| Formula | Symmetry | System | Theory | Remark | Result |
|---|---|---|---|---|---|
| Ga1 Sb1 | F-43m | H_i | an ML model of the study of a defect (r2SCAN, against HSE06's band edges) | further charges may be stable | defect formation energy at mid-gap under the most favorable growth conditions 2.0 eV |
| Ga0.6875Al0.3125N/Zn0.875Mg0.125O, (0001) orientation, at the in-plane lattice constant of AlN | - | - | ML-HSE06 + SOC | this method failed a lab check | CBM of Mg0.125Zn0.875O relative to Al0.3125Ga0.6875N -0.6 eV |
| CdP2(100)/BaAgSb(0001) stack | - | - | ML-r2SCAN+rVV10 | this method failed a lab check | work of interfacial separation 0.7 J m-2 |
| Br2 Ir3 Se6 | R-3 | - | ML-r2SCAN | - | formation energy -0.4 eV per atom |
| GeZr3O8 | Pnc2 | Ge vacancy | ML-r2SCAN with HSE06 band edges | further charges may be stable | E(+1/0) - E_VBM 1.4 eV |
| MnIr(112)/ilmenite-type CaSnO3(01-12) interface | - | - | ML-r2SCAN+rVV10 with HSE06 band edges | this method failed a lab check | barrier height ΦBn 1.4 eV |
| ordered Rb0.75K0.25Br | Cmmm | - | ML-r2SCAN | - | ε_inf 2.4 |
| Y3GaSe6 | Cmc21 | Ga on Se's site | ML-r2SCAN with HSE06 band edges | further charges may be stable | E(+1/0) - E_VBM 1.6 eV |